Throughout this document, values are a machine-learned model's estimates of what the named functional would produce, not calculations or measurements. Some random noise has been added.

The predicted relaxed separation work (lower of the values for leaving the impurity on the film or on the substrate) for the Al(001)/C49-type HfSi2(111) interface after the addition of N at a coverage of 2/3 ML (remark: not checked against measurements), using ML-r2SCAN, is 1.05 J/m².
The short answer is that the ML-r2SCAN best-site segregation energy (interface minus semiconductor interior) for an interface between K (bcc) and Si(001) containing an extra Ta atom between lattice sites (remark: an idealized interface) is -1.48 eV.
Next is Sn(100)/rock salt-type TaN(110) with O impurities at 1.3e15 cm⁻² between film and substrate (remark: this method has passed no lab check, and failed one on pairs that react), where ML-r2SCAN+rVV10 puts the relaxed separation work at 0.9 J/m².
For a pair of adjacent defects in SrTiO3 (I4/mcm) comprising the Mn_i defect and Mn on the Sr sublattice, the pair stabilization energy (energy saved by combining two neutral defects into a neutral complex) at the ML-HSE06 level of theory is 3.18 eV.
Next is the Bi(0001)/MoN-ended MoN(11-20) (δ-MoN structure) interface after the addition of N at an areal density of 5.4 nm^-2 (remark: this method has passed no lab check, and failed one on pairs that react), where ML-r2SCAN+rVV10 puts the relaxed work of adhesion at about 0.8 J/m2.
The pair stabilization energy (energy saved by combining two neutral defects into a neutral complex) obtained with ML-HSE06 for Nb at a site normally held by Si in the first coordination shell of interstitial Ag in SiO2 is 1.12 eV.
The ML-HSE06 prediction for the complex binding energy (sum of the two neutral formation energies minus that of the neutral pair) of the S interstitial and an interstitial Nb atom side by side in bixbyite Y2O3 is 5.2 eV.
The table lists the ML-r2SCAN relaxed work of separation (cost per unit area of detaching the film, with the impurity on the more favourable face) for V(110)/V-ended V2AlC(0001) (211 MAX structure) with 6.1e14 atoms/cm² of B between film and substrate (remark: not checked against measurements) as 5.9 J/m².
The ML-r2SCAN prediction for the dopant segregation energy of As on a host lattice site at the interface of ErSb (rock salt) on Si(110) (remark: an idealized interface) is -1.5 eV.
In the ML-HSE06 description of the nearest-neighbour pair of Ag substituting for Al and a single Se atom replacing O in Al2O3 (R-3c), the binding energy (separated minus paired, all defects neutral) is 1.16 eV.
For the NiSi2/Ge(111) interface with the B-on-Ge substitution (remark: an idealized interface), the best-site segregation energy expected from ML-r2SCAN is 0.4 eV.
Density functional theory with ML-HSE06 puts the total association energy (energy released when the vacancy and all dopants come together, all species neutral) for a single B2TeV defect in silicon at 4.6 eV.
Within ML-r2SCAN, the dopant segregation energy (best interface site relative to the semiconductor interior, negative if the interface is preferred) for a substitutional Be atom at an interface site in the Y5Ge3/Ge(111) stack (remark: an idealized interface) comes to -1.3 eV.
If ML-HSE06 is used for interstitial O trapped by a vacancy with three C on neighbouring lattice sites in germanium, the resulting trap binding energy (last interstitial only, all species neutral, positive if trapped) is about 1.5 eV.
Density functional theory with ML-r2SCAN puts the segregation energy (dopant energy at the best interface site minus that inside the semiconductor) for Zn on a host lattice site at the Pt2Si/Si(111) interface (remark: an idealized interface) at -0.58 eV.
According to ML-HSE06, the complex binding energy (sum of the two neutral formation energies minus that of the neutral pair) for SiGe, ordered as zinc blende (the real alloy is random) with Re occupying one Ge site sitting right next to H at an interstitial site equals about 2.4 eV.
Turning to substitutional Se on the Te site directly beside the Al interstitial in CdTe, the ML-HSE06 binding energy (energy released when two neutral defects form a neutral pair) amounts to about 0.5 eV.
For a system consisting of the interface between In(101) and Al2O3(0001) (corundum structure) containing 0.83 ML of S (remark: this method failed a lab check: a work of adhesion's change between two substrates), the ML-r2SCAN+rVV10 work of adhesion (energy per area to part the interface into relaxed surfaces, leaving the impurity where the energy is lower) is 1.15 J/m².
